Estimates, from a fitted model

Table. ML-estimated lattice thermal conductivity [W m⁻¹ K⁻¹].
Pr0.9Fe1.08Ru2.92Sb12 = 1.38
Zr3Te5S2O13 = 1.54
Ce0.051Nd0.799Fe4Sb12 = 1.20
InSnSe3 (R-3) = 1.29
KBeAs = 7.7
HoAsRuO = 5.7
TaP2Au = 7.6
InGeN3 (R-3) = 17.7
V3GeBiTe9 = 1.04
HMg1.6Zr0.4 = 5.7
Ba0.23Eu0.69Fe4Sb12.04 = 1.55
InSnAu = 2.14
SrCu2S2 (Pnma) = 1.85
Al0.05In1.95Se3 = 1.37
TbNiAs = 4.71
Ba2HoInSe5 = 0.91
YbMg1.88Zn0.12Sb2 = 2.24
Mn0.66CrPt2.34 = 4.56
Pr2P3Pt = 3.81
Ho2Te3 = 1.78
TbEr2CS6 = 1.50
Eu2CdN2 = 2.66
GeBiTe3 = 0.73
Rb3AlAs2 = 0.71